crystal  symmetry  functional  result
Zr₂RhAs  P2₁/m  ML-r²SCAN  Drude plasma energy ħΩ_p 3.35 eV
Zr₃Mn₂Ni₄  P1̄  ML-r²SCAN  Drude plasma energy ħΩ_p 2.38 eV
FeCo₃B₄  Pmm2  ML-r2SCAN, from the Fermi surface  direction-averaged plasma frequency 3.00 eV
Ta6CrFe5  Cmmm  ML-r²SCAN  Drude plasma energy ħΩ_p 3.80 eV